Wherever a method is named below, the value is a machine-learned estimate of what it would give, not a calculation or measurement. Some random noise has been added.

The surrogate HSE06 complex binding energy (sum of the two neutral formation energies minus that of the neutral pair) for the O interstitial immediately neighbouring a single Co atom replacing Mg in MgO is 3.56 eV.
Using surrogate HSE06, we find that the incremental interstitial binding energy for a vacancy whose nearest neighbours include one B in Si after capturing the Mo interstitial (remark: all defects neutral) is 4.09 eV.
As for the Sn(100)/Mo2N(101) (anti-anatase structure) interface after the addition of 1.3e15 C atoms per square centimetre (remark: this method has passed no lab check, and failed one on pairs that react), the relaxed separation work with surrogate r2SCAN+rVV10 comes out at 0.6 J/m².
The surrogate HSE06 number for the neutral-pair binding energy (positive when the pair is more stable than its separate neutral parts) of the 1NN complex of Au at a site normally held by Si with the Si vacancy in SiGe, ordered as zinc blende (the real alloy is random) is 1.70 eV.
For Pb(111) bonded to B-ended TaB2(0001) (aluminium diboride structure) with an amount of O equivalent to 1.29 ML in between (remark: this method has passed no lab check, and failed one on pairs that react), we find the surrogate r2SCAN+rVV10 impurity-modified work of separation to be 1.4 J/m2.
Evaluating the dopant segregation energy (positive if the dopant prefers the semiconductor interior to every interface site) for S at a site normally held by Si at the junction of Gd3Si5 (AlB2 type with ordered vacancies) and Si(110) (remark: an idealized interface) with surrogate r2SCAN gives -4.0 eV.
The dopant segregation energy (best interface site relative to the semiconductor interior, negative if the interface is preferred) for B on a host lattice site at the interface that Si(111) forms with WNi4 (relaxed from COD 1523560) (remark: an idealized interface), according to surrogate r2SCAN, is -0.63 eV.
Within surrogate r2SCAN+rVV10, the relaxed adhesion energy (work per area to split the interface, minimized over which surface keeps the impurity) for baddeleyite-type ZrO2(-111) coated with Pd(111), with Cl at a coverage of 3/4 ML at the boundary (remark: this method failed a lab check: a work of adhesion's change between two substrates) comes to 0.6 J/m².
The surrogate r2SCAN data give the dopant segregation energy (positive if the dopant prefers the semiconductor interior to every interface site) for one Cr atom in an interstitial position at the interface between NbGe2 and Si(110) (remark: an idealized interface) as -2.15 eV.
The table lists the surrogate HSE06 association energy (energy released on pairing, with all species neutral) for Pt at an interstitial site immediately neighbouring a single Nb atom replacing Si in 4H-SiC as about 1.4 eV.
For an interface between Ca and Si(001) containing one Ni atom in an interstitial position (remark: an idealized interface), the segregation energy (dopant energy at the best interface site minus that inside the semiconductor) expected from surrogate r2SCAN is about -1.0 eV.
Surrogate r2SCAN energy of segregation (dopant at the optimal interface site minus dopant in the semiconductor) for TaGe2 (CrSi2 type) on Ge(111) with an interstitial W atom at the interface (remark: an idealized interface): -3.7 eV.
Result for the defect formed when a vacancy left by a missing O atom captures B at an interstitial site in bixbyite Y2O3, surrogate HSE06 level, pair dissociation energy (energy needed to split the neutral pair into isolated neutral defects): 2.5 eV.
This section concerns Sn substituting for Si in the interfacial region of VGe2/Si(111) (remark: an idealized interface), whose energy of segregation (dopant at the optimal interface site minus dopant in the semiconductor) in surrogate r2SCAN is -0.40 eV.
